MnAlBO4 [Pnma], at 300 K; ML-r²SCAN; κ_L (isotopically pure) 9.2 W/m·K
Sr6La12Y4Bi9N9 [#139]; ML-r2SCAN+rVV10; bare plasma frequency ω_pl 2.26 eV
bilayer NbS2N5(NH); ML-r2SCAN+rVV10 (remark: this method failed a lab check); work of adhesion 0.273 J/m²
Ti3Sb4O12 [I-43d]; ML-r2SCANh; low-frequency dielectric constant 13.3
Rb2S3(010) deposited on GaAs(100), lattice match 2; ML-r2SCAN+rVV10 with HSE06 band edges; E_v(Rb2S3) - E_v(GaAs) -1.00 eV
PbUGa6 intermetallic [#163]; ML-HSE06; predicted band gap 0.00 eV
(100)-oriented Mg2Si5N8 surface [#111]; ML-r²SCAN; surface energy σ 2.41 J/m²
Sn2Mn intermetallic [#65]; ML-r²SCAN; bare plasma frequency ω_pl 3.95 eV
platinum chromium boride Pt2CrB6 [#99]; ML-r²SCAN; predicted band gap 0.00 eV
amorphous Ge9Sb10Te43Se38; ML-r2SCAN+D3 (remark: a learned potential made the glass); form. energy -0.02 eV per atom
Sr2Ag3 intermetallic [#64], (010) surface; ML-r²SCAN; E_ads of H2O (r2SCAN) -0.86 eV
Ni (nickel) [#225], dilute Bi solute; ML-r²SCAN; heat of solution with respect to the pure elemental solute 1.80 eV
amorphous lanthanum zirconium magnesium hafnium oxynitride (La0.39Zr0.33Mg0.22Hf0.06O1.316N0.179); ML-r2SCAN with HSE06's shift (remark: a learned potential made the glass; this method failed a lab check); predicted Tauc band gap 3.91 eV
yttrium gallium chromium oxide Y2GaCrO6 [#146], at 300 K; ML-r2SCAN+U; κ_L (isotopically pure) 6.6 W/m·K
Pt3Co in contact with amorphous Al2O3, with 7 interfacial O atoms per nm²; ML-r²SCAN (remark: a learned potential made the glass); W_sep (unrelaxed) 1.72 J/m²
Ba8Nb15SbO48 [#8]; ML-r2SCANh; ΔH_f -3.04 eV per atom
SrBi2O4 [Pna21], Sr on Bi's site; ML-r2SCAN with HSE06 band edges (remark: further charges may be stable); (0/-1) thermodynamic transition level above the valence band edge 1.03 eV
BaxSr1−xHfO3 (x = 0.5)/BaZrO3 heterostructure, (001) orientation, at the in-plane lattice constant of CaZrO3; an ML model of a dielectric-dependent hybrid with spin–orbit coupling (remark: this method failed a lab check); E_c(BaZrO3) - E_c(Ba0.5Sr0.5HfO3) -0.71 eV
monolayer PtSe2 on Sb(01-12); ML-r2SCAN+rVV10 with HSE06 band edges (remark: this method failed a lab check); barrier height Φ_Bn 0.59 eV
lutetium barium oxide Lu2BaO3 [#59]; ML-r²SCAN; shear elastic modulus 44.8 GPa
amorphous silicon gallium hafnium oxynitride (Si0.58Ga0.33Hf0.09O0.5N0.89); ML-r2SCAN+rVV10 (remark: a learned potential made the glass); elastic modulus 165 GPa
Y3BO3N2 [#47]; ML-r2SCAN, quasi-harmonic to first order; r2SCAN-calculated average linear thermal expansivity at T = 300 K 6.9 ppm/°C
(010)-oriented Ba3EuAl2Si2Ge3 surface [#2]; ML-r²SCAN; vacuum work function 2.21 eV
YCu2Si [I4/mmm], (114) surface; ML-r²SCAN; vacuum work function 3.44 eV
Ti2Ga3/GaN(10-10) interface; ML-r2SCAN with HSE06 band edges (remark: this method failed a lab check); barrier height Φ_Bn 0.65 eV
scandium aluminum iron oxide ScAlFe2O6 [#123]; ML-GW (G0W0@r2SCAN); predicted band gap 2.41 eV
K4La2Ti2Mo4O21 [#139]; ML-HSE06; ion-clamped dielectric constant 3.87
Mg2Sn3ScS8 [C2/m], neutral Sc vacancy, Sc-rich; ML-r²SCAN; ΔE_f 6.34 eV
SrLi3SnH3C3O11 [#19]; ML-r²SCAN; shear elastic modulus 23.8 GPa
copper iridium telluride CuIrTe4 [#14], (011) surface; ML-r2SCAN+rVV10; surface energy σ 0.66 J/m²
Mg3Zn6In2Cu4 intermetallic [#44]; ML-r²SCAN; ΔH_f -0.08 eV per atom
SiO2/HfO2 (amorphous, oxide dipole layer with Nd/Ta = 75/25); ML-r²SCAN (remark: a learned potential made the glass; this method failed a lab check; the HfO2 is largely crystalline); ΔV_th -0.426 V